Estimated by a model fitted to DFT

At the ML-predicted r²SCAN+rVV10 level, a hexagonal NiAs (10-10)/cubic KH (100) stack (remark: this method failed a lab check: work of separation) shows a work of separation per unit area of 0.39 J m⁻².